Estimates for ideal, clean interfaces

C15 MgCu2 (110) deposited on anti-Ruddlesden–Popper Ca4Bi2O (001) | ML-r²SCAN+rVV10 (remark: this method failed a lab check: work of separation) | work of separation W_sep: 1.31 J m-2